a-Mo–Zr–Co–B (31 at.% Mo, 26 at.% Zr, 15 at.% Co and 28 at.% B) was studied in ML-r²SCAN (remark: a learned potential made the glass), where its mean bond length equals 2.70 Å.
Within ML-r²SCAN+rVV10, non-crystalline Ge–Sb–Te (11 at.% Ge, 24 at.% Sb and 65 at.% Te) (remark: a learned potential made the glass) is found to have a mean bond length of 2.84 Å.
Within ML-r²SCAN+rVV10, non-crystalline Zr-Si-O-N (cation ratio Zr:Si = 87:13, N/(N+O) = 0.25) (remark: a learned potential made the glass) is found to have a mean bond length of 2.11 Å.
TaTiWOx glass (Ta:Ti:W = 49:43:8) was studied in ML-r²SCAN+rVV10 (remark: a learned potential made the glass), where its mean bond length equals 1.94 Å.
Within ML-r²SCAN+rVV10, non-crystalline silicon tin oxide (Sn/(Si+Sn) = 0.47) (remark: a learned potential made the glass) is found to have a mean bond length of 1.85 Å.
Within ML-r²SCAN+rVV10, non-crystalline Ta–As–Te (19 at.% Ta, 7 at.% As and 74 at.% Te) (remark: a learned potential made the glass) is found to have a mean bond length of 2.73 Å.
Within ML-r²SCAN+rVV10, non-crystalline Ge–Si–S (21 at.% Ge, 8 at.% Si and 71 at.% S) (remark: a learned potential made the glass) is found to have a mean bond length of 2.19 Å.
non-crystalline Ge–Te–Se (51 at.% Ge, 31 at.% Te and 18 at.% Se) was studied in ML-r²SCAN+rVV10 (remark: a learned potential made the glass), where its mean bond length equals 2.62 Å.